Predictions of a model fitted to DFT for known or invented materials:

At the ML-r²SCAN+rVV10 level, single-layer MoTe2 contacted by In(001) shows a work of separation without relaxation of 0.4 J/m^2.
According to ML-DFT-r2SCAN, MoRu2Ta2Ti4 (space group P-1) has a G of 81 GPa.
At the ML-DFT-r2SCAN level, Ni2Y3P4 (space group F-43m) shows a bulk modulus B of 108 GPa.
At the ML-r²SCAN+rVV10 level, C14H8S2 (space group P21/c) shows an effective hole mass of 5 m₀.